Surrogate-model predictions for known or invented materials

Formula & Space group & Theory & Remark & Estimated band gap [eV] \\
\hline
Cu$_{3}$CrO$_{6}$ & Cmc2$_{1}$, #36 & ML-HSE06 & - & 2.55 \\
CsSeH & I4/m, #87 & ML-GW (G₀W₀@r2SCAN) & - & 5.20 \\
SrTeSe3O7 & P21 & ML-HSE06 & - & 4.00 \\
K2Mg2(SO4)3 & P213 & ML-HSE06 & - & 7.67 \\
RuIn$_{3}$ & P4$_{2}$/mnm, #136 & ML-HSE06 & - & 0.58 \\
PdSb$_{7}$Te$_{16}$F$_{48}$ & P1, #1 & ML-HSE06 & - & 0.76 \\
K$_{4}$Ru$_{2}$OCl$_{10}$ & I4/mmm, #139 & ML-HSE06 & - & 1.70 \\
AlAs$_{3}$Se$_{5}$ & Fdd2, #43 & ML-HSE06 & - & 1.34 \\
Ba5In4S4Se7 & Imm2 & ML-HSE06 & - & 2.07 \\
CaZn3(CO3)4 & R32 & ML-HSE06 & - & 6.09 \\
LiYSe$_{2}$ & I-42d, #122 & ML-evGW0 & - & 4.14 \\
FrHF$_{3}$ & I4/mmm, #139 & ML-HSE06 & - & 4.73 \\
RbYSiS$_{4}$ & P2$_{1}$, #4 & ML-HSE06 & - & 3.87 \\
Zn$_{3}$In$_{2}$Te$_{6}$ & Cm, #8 & ML-DD-RSH-CAM with spin-orbit coupling & - & 1.54 \\
Bi15Mg32IrO72 & P3 & ML-HSE06 & - & 1.53 \\
Si23F38N2O & C2 & ML-HSE06 & - & 3.85 \\
HoAs & Fm-3m, #225 & ML-HSE06 & 4f levels left out & 0.00 \\
Ca$_{3}$Sc$_{4}$O$_{9}$ & C2/m, #12 & ML-HSE06 & - & 4.84 \\
Fr3NbIn2H2Cl7 & C2 & ML-HSE06 & - & 2.34 \\
Rb$_{2}$Se$_{5}$ & Pna2$_{1}$, #33 & ML-HSE06 & - & 1.77 \\
Ga3La2F9 & R-3c & ML-HSE06 & - & 4.52 \\
C4H8Cl2GeO2 & C2/c & ML-HSE06 & - & 5.09 \\
Sr$_{3}$Al$_{2}$N$_{4}$ & C2/c, #15 & ML-HSE06 with spin-orbit coupling & - & 3.12 \\
AgSrH2BP2O9 & P21/c & ML-HSE06 & - & 5.20 \\